| compound | symmetry | system | method | remark | result |
|---|---|---|---|---|---|
| InxGa1−xP (x = 0.25)/GaP1−xSbx (x = 0.3125) heterojunction on a (001) GaAs substrate | - | - | ML-HSE06 + spin-orbit coupling | this method failed a lab check | electron barrier from the first layer into the second 0.1 eV |
| GdMg2Sn | I4/mmm | (1 1 1) slab | ML-r2SCAN | - | work function 3.6 eV |
| SrSnO3/LaScO3 heterojunction on a (001) SrTiO3 substrate | - | - | an ML model of a dielectric-dependent hybrid + spin-orbit coupling | this method failed a lab check | electron barrier from the first layer into the second 2.4 eV |
| Sr2Au6Ga3 | R-3c | - | ML-r2SCAN | - | formation energy -0.6 eV/atom |
| scheelite CaWO4 (001) with a cubic NaCl (110) overlayer | - | - | ML-r2SCAN+rVV10 with HSE06 band edges | - | valence offset (film less substrate) 0.4 eV |
| MgN4Sn2Sr | Pnma | - | ML-r2SCAN | - | static dielectric constant 16 |
| KLaMo2O8 | R32 | - | ML-r2SCAN | - | static dielectric constant 10 |
| SrF2 (111)–Pb (001) interface | - | - | ML-r2SCAN+rVV10 with HSE06 band edges | - | electron barrier 3.5 eV |
| BaS | Fm-3m | (2 1 1) slab | ML-RPBE | - | adsorption energy of C by RPBE 4.8 eV |
| Cs10Ge4Te3 | P-42m | (0 0 1) slab | ML-r2SCAN | - | ionization energy 2.1 eV |
| In2AlAs3 | I-4m2 | interstitial In, in the growth that favours it most | ML-r2SCAN+rVV10 with HSE06 band edges | further charges may be stable | formation energy with Fermi level in mid gap 2.5 eV |
| rhombohedral AgInO2 (01-12) with a rhombohedral ZnSnF6 (11-20) overlayer, coincidence cell 2 | - | - | ML-r2SCAN+rVV10 with HSE06 band edges | - | valence offset (film less substrate) -4.0 eV |
| ZrNb4In3IrPd2 | P312 | - | ML-r2SCAN | - | bulk modulus 159 GPa |
| amorphous SiO2/HfO2 with an oxide layer of Be, at 10.9×10¹⁴ cations/cm² | - | - | ML-r2SCAN | a learned potential made the glass; this method failed a lab check; the HfO2 is largely crystalline | threshold shift 0.05 V |
| TiNi2Ga on AlAs(001) | - | - | ML-r2SCAN with HSE06 band edges | this method failed a lab check | electron barrier 0.7 eV |
| cubic ScAuSn (100)/orthorhombic Ag2O3 (110) | - | - | ML-r2SCAN+rVV10 | this method failed a lab check | work of separation 5.6 J/m² |